Estimated by a model fitted to DFT

SiC (P63mc), Ni atom at an interstitial site [+1], 4H | estimated r2SCAN | migration barrier: 1.59 eV
HfO2 (Pca21), N migration by the vacancy mechanism, polar orthorhombic, on O's site, paired with a vacancy of O, charge -1 | surrogate r2SCAN | hopping barrier for long-range diffusion: 2.74 eV
GeO2 (P3121), -2 state of S on interstitial sites, α-quartz | ML-estimated r2SCAN | rate-limiting migration barrier: 0.47 eV
C (Fd-3m), vacancy-assisted Ga on C sites (with V_C) in the 0 charge state, diamond-cubic | ML-predicted r2SCAN | migration barrier: 9.04 eV
Ge (Fd-3m), Mn interstitial, q = +1, diamond-cubic | ML-r2SCAN | migration barrier: 0.33 eV
rutile SnO2, diffusing Lu interstitials carrying total charge +3 | surrogate HSE06 | hopping barrier for long-range diffusion: 1.56 eV
InP (F-43m), vacancy-mediated chlorine diffusion, zinc-blende, on P's site, paired with a vacancy of P, charge +3 | estimated r2SCAN | rate-limiting migration barrier: 2.23 eV
BeO, +3 state of diffusing Br interstitials, wurtzite | estimated HSE06 | activation energy for migration: 2.36 eV
GaN (P63mc), -2 state of S_i, wurtzite | ML-estimated r2SCAN | long-range migration barrier: 1.34 eV
MgO (Fm-3m), Ag_Mg with a neighbouring V_Mg, q = -3, rock-salt | ML-estimated HSE06 | kinetic barrier to long-range diffusion: 1.93 eV
Al2O3, -4 state of the Ba_Al–V_Al complex, corundum | ML-estimated r2SCAN | migration energy: 2.76 eV
TiO2 (P42/mnm), Fe atom at an interstitial site carrying total charge +3, rutile | ML-predicted r2SCAN | migration enthalpy: 1.25 eV
BAs (F-43m), interstitial Mn atom carrying total charge 0, zinc-blende | ML-predicted HSE06 | migration barrier: 1.8 eV
WSe2 (P63/mmc), Br migration by the interstitial mechanism, bulk 2H, charge +1 | ML-estimated r2SCAN | migration barrier: 0.79 eV
ZrO2 (P42/nmc), 0 state of Sn(i), tetragonal | estimated r2SCAN | diffusion barrier: 1.17 eV
zinc-blende CdTe, Ge(i)(+1) | ML-HSE06 | migration barrier: 0.66 eV
AlN (P63mc), C(i)(0), wurtzite | surrogate HSE06 | migration barrier: 1.91 eV
ZnO, Cr atom at an interstitial site in charge state 0, wurtzite | ML-predicted r2SCAN | diffusion barrier: 0.92 eV
Sc2O3, vacancy-mediated Re_Sc (V_Sc partner) in the +1 charge state, bixbyite | ML-predicted r2SCAN | kinetic barrier to long-range diffusion: 3.34 eV
SiGe, Fe(i)^+2, ordered zinc-blende | ML-estimated r2SCAN | kinetic barrier to long-range diffusion: 0.68 eV
Y3Al5O12, Ta(i) [+3], garnet | estimated r2SCAN | kinetic barrier to long-range diffusion: 1.61 eV
NiSi, H interstitial, orthorhombic | ML-estimated r2SCAN | migration barrier: 0.45 eV
CaF2 (Fm-3m), Nb_Ca-V_Ca pair, q = 0, fluorite-type | surrogate HSE06 | kinetic barrier to long-range diffusion: 2.79 eV
TaN, Br on N moving with a neighbouring V_N, WC-type | ML-r2SCAN | long-range migration barrier: 4.81 eV